In place of calculations or measurements, all entries below give a machine-learned model's estimate of what the named method would yield. Some random noise has been added.

Note that the ML-estimated r2SCAN dopant segregation energy for the PdGa/Si (111) heterointerface hosting a single Nb interstitial (remark: an idealized interface) is -1.3 eV.
The value we adopt for the ML-estimated HSE06 binding energy of the complex for neutral defects (positive means attraction) of a W interstitial adjacent to a W interstitial in 2H-tungsten diselenide (P6_3/mmc, hexagonal) is 1.2 eV.
ML-estimated r2SCAN | Rh (001) in contact with LiNbO3 (11-20) across an interface containing Cl at 1/3 monolayer coverage (remark: not checked against measurements) | relaxed work of separation (impurity left on the energetically preferred surface) | 0.12 J m-2
When Sr-ended SrVO3 (001) covered first with Cl at a coverage of 0.50 ML and then with In (101) (remark: not checked against measurements) is treated with ML-estimated r2SCAN, the impurity-modified work of separation is 0.53 J m-2.
With exchange and correlation described by ML-estimated r2SCAN+rVV10, the relaxed work of separation (cost per unit area of detaching the film, with the impurity on the more favourable face) for the Ag (001)/CaF2 (111) interface after the addition of Si at a coverage of 1/4 ML (remark: this method failed a lab check: a work of adhesion's change between two substrates) is about 0.5 J m-2.
ML-estimated r2SCAN puts the relaxed film-substrate work of separation for Al (111)/Ti-ended Ti5Si3 (0001) with C at an areal density of 6.3 nm^-2 between film and substrate (remark: not checked against measurements) at 2.1 J m-2.
Question: For the B-on-Si substitution at the interface that Si (100) forms with Ta2Si (CuAl2 type) (remark: an idealized interface), what is the segregation energy in ML-estimated r2SCAN? Answer: -0.8 eV.
In the ML-estimated r2SCAN description of substitutional Se on the Ge site located at the Ge (110)/Be boundary (remark: an idealized interface), the segregation energy (energy change on moving the dopant from inside the semiconductor to its most stable interface site) is -1.5 eV.
Applied to a tantalum–aluminum defect pair (Ta_i–Al_Ga) in zinc-blende GaAs, ML-estimated HSE06 gives the binding energy (positive if they attract) (between neutral defects) as about 0.2 eV.
Using ML-estimated r2SCAN, we find that the interface segregation energy (lowest-energy interface site minus semiconductor bulk site) for B on the Ge sublattice at the boundary between Ge (111) and a film of MoSi2 (remark: an idealized interface) is -0.2 eV.
